Machine-learning estimates, not calculations

## monoclinic HfO2 (P21/c), 1NN complex of an interstitial C atom with Na at a site normally held by Hf
ML-predicted HSE06 results
binding energy when E_F lies at mid-gap: 4.15 eV